Estimated by a model fitted to DFT

Task: estimate the ML-estimated r2SCAN+rVV10 result for Pm-3m ErMg(111) on Pm-3m VRh3(100).
Answer: work of separation 4.02 J/m2

Task: estimate the ML-estimated r2SCAN+rVV10 result for Fm-3m LuS(100) on Cmcm TiSi2(001).
Answer: work of separation 1.58 J/m2

Task: estimate the ML-estimated r2SCAN+rVV10 result for I4/mmm ZrH2(101) on I4/mcm Co2B(101).
Answer: work of separation 3.15 J/m2

Q: What does ML-estimated r2SCAN+rVV10 give for the Pnma IrSi(101)/P-4m2 InGaAs2(001) [zincblende (100)] interface (remark: this method failed a lab check: work of separation)?
A: The work of separation is 1.57 J/m2.

Task: estimate the ML-estimated r2SCAN+rVV10 result for the Fm-3m Pt(100)/P4_132 Ta3Al2C(100) interface.
Answer: work of separation 5.74 J/m2

Q: What does ML-estimated r2SCAN+rVV10 give for the Fm-3m YH2(111)/P6/mmm ThIr5(0001) interface?
A: The work of separation is 3.41 J/m2.

Task: estimate the ML-estimated r2SCAN+rVV10 result for the Fm-3m Al(111)/R-3m Sr3V2O8(0001) interface (remark: this method failed a lab check: work of separation).
Answer: work of separation 0.74 J/m2

Q: What does ML-estimated r2SCAN+rVV10 give for Ce(001) on LiAlO2(100) (γ-LiAlO2 structure) (remark: this method failed a lab check: a work of adhesion's change between two substrates)?
A: The work of separation is 0.66 J/m2.